According to ML-r2SCAN on a learned potential's paths, migration of the Si interstitial in ordered HfSi0.5Ge1.5 (No. 13) (path: the easiest) has a diffusion barrier of 0.5 eV.

At the ML-r2SCAN, quasi-harmonic to first order level, ordered Zr0.25Ti0.75O2 (No. 71) shows a mean linear thermal expansion coefficient at room temperature from r2SCAN of 9 ppm/K.

At the ML-r2SCAN level, the Cu_S + S_Cu antisite pair in Li6Zr21FeCu3S31 (No. 123) (charge: 0) shows an energy required to interchange two atoms on nearby lattice sites of 2.7 eV.

According to ML-r2SCAN+rVV10, the (110) facet of K5GaS4 (No. 61) has a surface energy of 0.4 J m⁻².

At the ML-r2SCAN+rVV10 level, silicon phosphorus magnesium oxide glass (Si0.59P0.24Mg0.17O1.95) (remark: a learned potential made the glass) shows a Young's modulus of 63 GPa.

At the ML-HSE06 level, BaUO4 (Cmc21) shows an optical permittivity ε_opt of 3.9.

At the ML-r2SCANh level, BaC2N4H2 (No. 14) (remark: without LO-TO splitting) shows a highest Γ-point phonon frequency of 3520 cm^-1.

At the ML-HSE06 level, Se-Sb-Ga glass (15 at.% Sb and 12 at.% Ga, balance Se) (remark: a learned potential made the glass) shows an estimated bandgap energy with band tails omitted of 1.6 eV.